1. NaFe2ReW2O12 [C2/m]: ML-r²SCAN+U highest spin moment in any atom-centred sphere 3.55 μB
2. MgZrMn4Nb2 [P4/mmm]: ML-r²SCAN highest spin moment in any atom-centred sphere 3.55 μB
3. Mg3Ti8MnV4 [Ama2]: ML-r²SCAN highest spin moment in any atom-centred sphere 2.65 μB
4. Cu4YNp3O12 [I4/mmm]: ML-r²SCAN+U highest spin moment in any atom-centred sphere 1.86 μB
5. K2Cu3Zn(AsO4)3F [P21/m]: ML-r²SCAN+U highest spin moment in any atom-centred sphere 0.72 μB
6. SrLaMgRuO6 [Pc]: ML-r²SCAN+U highest spin moment in any atom-centred sphere 1.60 μB
7. MnSn2F11 [C2]: ML-r²SCAN+U highest spin moment in any atom-centred sphere 3.39 μB
8. Co2MgAl [Fm-3m]: ML-r²SCAN highest spin moment in any atom-centred sphere 0.95 μB
9. Ni5Co2In4 [Pbam]: ML-r²SCAN highest spin moment in any atom-centred sphere 1.89 μB
10. F4MnRh3 [P4/mmm]: ML-r²SCAN highest spin moment in any atom-centred sphere 4.07 μB
11. Ni7GeSe2O15 [Cmcm]: ML-r²SCAN+U+rVV10 highest spin moment in any atom-centred sphere 1.68 μB
12. KYMo2O8 [P2/c]: ML-r²SCAN highest spin moment in any atom-centred sphere 0.71 μB
13. K6Ir2O7 [P-1]: ML-r²SCAN+U highest spin moment in any atom-centred sphere 0.86 μB
14. Sr2CoTiO6 [Fm-3m]: ML-r²SCAN+U highest spin moment in any atom-centred sphere 0.97 μB
15. CsVF4 [P2/c]: ML-r²SCAN+U highest spin moment in any atom-centred sphere 1.50 μB
16. HgMnTeO6 [P321]: ML-r²SCAN+U highest spin moment in any atom-centred sphere 2.65 μB
17. MnZn3 [I4/mmm]: ML-r²SCAN highest spin moment in any atom-centred sphere 3.63 μB
18. Ca3ZnCoO6 [Cmcm]: ML-r²SCAN+U highest spin moment in any atom-centred sphere 0.99 μB
19. MgSrMoO4 [P4122]: ML-r²SCAN+U highest spin moment in any atom-centred sphere 1.06 μB
20. Sc7Mn3Cr3 [P3m1]: ML-r²SCAN highest spin moment in any atom-centred sphere 3.56 μB
21. InCeS3 [Cmcm]: ML-r²SCAN highest spin moment in any atom-centred sphere 0.90 μB
22. CuNiS4 [P21/c]: ML-r²SCAN highest spin moment in any atom-centred sphere 1.28 μB
23. Zr4CrGe3 [P-6m2]: ML-r²SCAN highest spin moment in any atom-centred sphere 2.86 μB
24. CuSiO3 [P-3]: ML-r²SCAN+U highest spin moment in any atom-centred sphere 0.73 μB
25. AgZrUSe3 [Cmcm]: ML-r²SCAN highest spin moment in any atom-centred sphere 2.52 μB
26. MnZn6Mg [Amm2]: ML-r²SCAN highest spin moment in any atom-centred sphere 3.74 μB
27. LaPuCd2Sb2O2 [P4mm]: ML-r²SCAN highest spin moment in any atom-centred sphere 4.49 μB
28. BaCo(SbO4)2 [P-1]: ML-r²SCAN+U highest spin moment in any atom-centred sphere 1.11 μB
29. CuSb(PO4)2 [C2/m]: ML-r²SCAN+U highest spin moment in any atom-centred sphere 0.69 μB
30. Gd6MoO12 [R-3]: ML-r²SCAN highest spin moment in any atom-centred sphere 6.89 μB
31. Cr2Ni3Pt4 [C2/m]: ML-r²SCAN highest spin moment in any atom-centred sphere 2.84 μB
32. Fe2Cu3NiBi7 [P-4m2]: ML-r²SCAN highest spin moment in any atom-centred sphere 2.99 μB